Estimates for ideal, clean interfaces

crystal & functional & remark & work of separation [J/m²] \\
\hline
Fm-3m Pd(100) on top of P6_3/mmc Mg(0001) & estimated r2SCAN+rVV10 & - & 3.9 \\
Li(110) bonded to MoSi2(001) & estimated r2SCAN+rVV10 & this method has passed no lab check, and failed one on pairs that react & 2.29 \\
I4/mmm NbGa3(001) on top of I-42m Cu2ZnSiTe4(001) & estimated r2SCAN+rVV10 & this method failed a lab check: work of separation & 1.33 \\
Pnma GdGaO3(110) on top of R-3 ZnPtF6(01-12) & estimated r2SCAN+rVV10 & - & 1.41 \\
Pm-3m RbCaF3(100) on top of P6_3mc CdS(11-20) & estimated r2SCAN+rVV10 & - & 0.44 \\
Pm-3m LaMg(110) on top of I4/mmm NbGa3(001) & estimated r2SCAN+rVV10 & - & 2.39 \\
C2/m CuAl(001) on top of Fm-3m CoSi2(111) & estimated r2SCAN+rVV10 & - & 2.54 \\
P6_3/mmc VP(10-10) on top of P-3m1 SiTe2(0001) & estimated r2SCAN+rVV10 & - & 0.89 \\
I-4 Ni3P(101) on top of I4/mmm MoSi2(101) & estimated r2SCAN+rVV10 & - & 4.14 \\
P6_3/mmc Os(10-10) on top of Fm-3m ZrN(100) & estimated r2SCAN+rVV10 & - & 3.61 \\
P4/nmm TaMoN(001) on top of Fm-3m NaBr(100) & estimated r2SCAN+rVV10 & this method failed a lab check: work of separation & 0.61 \\
P4_2/mnm IrO2(110) on top of Fm-3m Na2Se(111) & estimated r2SCAN+rVV10 & this method failed a lab check: work of separation & 1.09 \\